Formula  Space group  Case  Method  Remark  Result
Cu$_{2}$CdGeTe$_{2}$Se$_{2}$  No. 42  N at the Te position  ML-r²SCAN+rVV10 with HSE06 band edges  further charges may be stable  ε(0/−) − E$_{v}$ 0.02 eV
LaBO$_{3}$  No. 155  -  ML-r²SCAN+rVV10, without spin-orbit coupling, over all directions  -  electron band mass 5.9 mₑ
CdTe/HgZnTe (50% Hg) (substrate: CdTe(001))  -  -  ML-HSE06+SOC  this method failed a lab check  valence band lineup (CdTe measured from Hg$_{0.5}$Zn$_{0.5}$Te) -0.35 eV
Li2HfBi2Se5S  P-1  -  ML-HSE  -  predicted energy band gap 1.66 eV
Fm-3m PbTe(100) on P-3m1 CaMg2Bi2(10-11)  -  -  ML-r²SCAN+rVV10 with HSE06 band edges  -  valence band lineup (PbTe measured from CaMg$_{2}$Bi$_{2}$) -1.12 eV
GaAs/AlGaAs (62.5% Al) (substrate: Ge(110))  -  -  ML-HSE06+SOC  this method failed a lab check  conduction band lineup (Al$_{0.625}$Ga$_{0.375}$As measured from GaAs) 0.29 eV
La$_{3}$SnO$_{6}$  No. 175  -  ML-HSE  -  ion-clamped dielectric constant 4.22
Tl$_{2}$SrCaBr$_{6}$  No. 146  -  ML-r²SCAN+rVV10  -  effective mass of a hole (m*$_{h}$) 3.16 mₑ
cubic TmAu(110) contact on tetragonal CaZnF$_{4}$(112)  -  -  ML-r²SCAN+rVV10 with HSE06 band edges  this method failed a lab check; 4f levels left out  barrier height Φ$_{Bn}$ 1.04 eV
monolayer GaS on Tl(10-10)  -  -  ML-r²SCAN+rVV10  -  work per unit area to rigidly separate the interface 0.29 J m-2
amorphous Sb14Si6S50Se30  -  -  ML-r²SCAN+D3  a learned potential made the glass  formation energy per atom (ΔE$_{f}$) -0.10 eV/atom
C$_{13}$H$_{12}$Cl$_{2}$F$_{4}$OZn  No. 2  -  ML-r²SCAN+rVV10  -  effective mass of a hole (m*$_{h}$) 9.5 mₑ
Cu$_{3}$USeS$_{3}$  No. 198  -  ML-HSE  -  ion-clamped dielectric constant 8.5
AlCr$_{3}$Sn$_{4}$As$_{4}$O$_{24}$  No. 102  (110) face, from the bulk band edges  ML-r²SCAN  -  ionization energy 7.15 eV
a-Y$_{0.87}$Si$_{0.13}$O$_{x}$N$_{y}$ (N/(N+O) = 0.43)  -  -  ML-r²SCAN+rVV10  a learned potential made the glass  density ρ 4.90 g/cm³
LaAl$_{3}$Br$_{12}$  No. 152  -  ML-HSE  -  predicted energy band gap 4.76 eV